Learned estimates of DFT results for known or invented materials:

crystal & symmetry & system & method & activation barrier for hopping [eV] \\
\hline
CoZn$_{7}$ & Fm$\bar{3}$m, cubic & migration of the Zn vacancy, path: the easiest & ML-r2SCAN on a learned potential's paths & 0.3 \\
Ce4SiGe3O16 & Pm & O migration by the vacancy mechanism, charge: -2, path: the easiest & ML-r2SCAN on a learned potential's paths & 0.7 \\
LiGaO$_{2}$ & I$\bar{4}$2d, tetragonal & migration of the Li vacancy, ion charge: 1, path: the easiest & ML-HSE06 on a learned potential's paths & 1.0 \\
Mg$_{4}$HfN$_{4}$ & Pbam, orthorhombic & migration of the Mg vacancy, ion charge: 2, path: the easiest & ML-HSE06 on a learned potential's paths & 1.1 \\
Sr$_{4}$Zr$_{3}$TiO$_{12}$ & I4mm, tetragonal & migration of the Sr vacancy, ion charge: 2, path: the easiest & ML-r2SCAN on a learned potential's paths & 3.0 \\
HfZr3N4 & Pm-3m & N migration by the vacancy mechanism, path: the easiest & ML-r2SCAN on a learned potential's paths & 2.8 \\
Cs$_{2}$LiCoCl$_{6}$ & Immm, orthorhombic & interstitial Li (Li$_\text{i}$) diffusion, ion charge: 1, path: the easiest & ML-r2SCAN+U+rVV10 on a learned potential's paths & 0.4 \\
Ca$_{5}$GeP$_{2}$ & Cmce, orthorhombic & interstitial Ca (Ca$_\text{i}$) diffusion, ion charge: 3, path: the easiest & ML-HSE06 on a learned potential's paths & 0.3 \\
AlIn$_{14}$GaSb$_{16}$ & F$\bar{4}$3m, cubic & interstitial In (In$_\text{i}$) diffusion, ion charge: 3, path: the easiest & ML-HSE06 on a learned potential's paths & 0.7 \\
BaGd$_{2}$O$_{4}$ & Pnma, orthorhombic & interstitial Ba (Ba$_\text{i}$) diffusion, ion charge: 2, path: the easiest & ML-HSE06 on a learned potential's paths & 0.9 \\
RbGe3NbO9 & P-6c2 & O migration by the vacancy mechanism, charge: -2, path: the easiest & ML-r2SCAN on a learned potential's paths & 0.8 \\
ZnTa2O6 & P42/nmc & Zn migration by the vacancy mechanism, charge: 2, path: the easiest & ML-r2SCAN on a learned potential's paths & 1.5 \\
Ti$_{3}$Al$_{25}$ & R$\bar{3}$m, rhombohedral & migration of the Al vacancy, path: the easiest & ML-r2SCAN on a learned potential's paths & 0.5 \\
CaAl$_{2}$O(AcO$_{3}$)$_{2}$ & R$\bar{3}$c, rhombohedral & interstitial Ca (Ca$_\text{i}$) diffusion, ion charge: 2, path: the easiest & ML-HSE06 on a learned potential's paths & 0.7 \\
Pd$_{29}$Se$_{4}$ & P4mm, tetragonal & migration of the Se vacancy, ion charge: 3, path: the easiest & ML-r2SCAN+rVV10 on a learned potential's paths & 1.6 \\
Ta$_{4}$AlInNCl$_{3}$ & P6$_{3}$/mmc, hexagonal & migration of the Cl vacancy, path: the easiest & ML-r2SCAN on a learned potential's paths & 1.4 \\
La$_{3}$Ni & Pnma, orthorhombic & interstitial La (La$_\text{i}$) diffusion, path: the easiest & ML-r2SCAN on a learned potential's paths & 0.2 \\
Cd$_{8}$TeS$_{7}$ & F$\bar{4}$3m, cubic & migration of the Cd vacancy, ion charge: 2, path: the easiest & ML-r2SCAN on a learned potential's paths & 0.9 \\
Ba2MgCd3Te8 & P-1 & Mg migration by the vacancy mechanism, charge: 2, path: the easiest & ML-r2SCAN on a learned potential's paths & 1.1 \\
Sr$_{2}$Zr$_{7}$O$_{16}$ & R$\bar{3}$, rhombohedral & migration of the O vacancy, ion charge: -2, path: the easiest & ML-HSE06 on a learned potential's paths & 0.9 \\
Sr$_{11}$Re$_{2}$Br$_{2}$O$_{24}$ & R3, rhombohedral & migration of the Re vacancy, ion charge: 3, path: the easiest & ML-r2SCAN on a learned potential's paths & 2.7 \\
Cd$_{3}$MgS$_{4}$ & I$\bar{4}$2m, tetragonal & interstitial Cd (Cd$_\text{i}$) diffusion, ion charge: 2, path: the easiest & ML-r2SCAN on a learned potential's paths & 0.6 \\
PdPtS$_{2}$ & Pmmm, orthorhombic & migration of the Pt vacancy, ion charge: 2, path: the easiest & ML-HSE06 on a learned potential's paths & 1.8 \\
Cu$_{3}$Au$_{3}$Ta$_{2}$Te$_{8}$ & P2, monoclinic & migration of the Cu vacancy, path: the easiest & ML-HSE06 on a learned potential's paths & 1.1 \\